Estimates for ideal, clean interfaces

[surrogate r2SCAN+rVV10] hexagonal Nb3S4(10-10)/cubic Co2MnSi(110) stack: interfacial work of separation = 1.9 J m-2
[surrogate r2SCAN+rVV10] hexagonal Nb3Se4(10-10)/orthorhombic CsCuO(100) stack (remark: this method failed a lab check: work of separation): interfacial work of separation = 1 J m-2
[surrogate r2SCAN+rVV10] rhombohedral neodymium aluminate (10-14)/monoclinic tantalum oxynitride (100) stack: interfacial work of separation = 2 J m-2
[surrogate r2SCAN+rVV10] hexagonal LaGa2(0001)/orthorhombic bismuth oxysulfide (110) stack (remark: this method failed a lab check: work of separation): interfacial work of separation = 2.8 J m-2
[surrogate r2SCAN+rVV10] cubic niobium(110)/rhombohedral KYS2(10-14) stack (remark: this method failed a lab check: work of separation): interfacial work of separation = 1.2 J m-2
[surrogate r2SCAN+rVV10] aluminum(111)/B-terminated magnesium diboride (10−14) stack (remark: this method has passed no lab check, and failed one on pairs that react): interfacial work of separation = 1.7 J m-2
[surrogate r2SCAN+rVV10] tetragonal hafnium oxide (001)/orthorhombic beryllium silicon nitride (100) stack: interfacial work of separation = 2.4 J m-2
[surrogate r2SCAN+rVV10] cubic cesium chloride (110)/tetragonal magnesium bismuthate (110) stack: interfacial work of separation = 0.6 J m-2
[surrogate r2SCAN+rVV10] I41/amd YSi2(103) on R-3m Bi3Se4(0001): interfacial work of separation = 0.7 J m-2
[surrogate r2SCAN+rVV10] cubic niobium-germanium(111)/hexagonal terbium(10-11) stack: interfacial work of separation = 3.2 J m-2
[surrogate r2SCAN+rVV10] tetragonal barium orthostannate (001)/tetragonal Ca4Sb2O(001) stack: interfacial work of separation = 0.6 J m-2
[surrogate r2SCAN+rVV10] orthorhombic tantalum monoboride (010)/rhombohedral Ba3Nb2O8(01-12) stack (remark: this method failed a lab check: work of separation): interfacial work of separation = 1.8 J m-2